Learned estimates of DFT results for possibly hypothetical materials.

- Ho2SiO5 (space group Pnma): ML-r²SCAN vibrational free energy at 50 K 74.4 meV atom⁻¹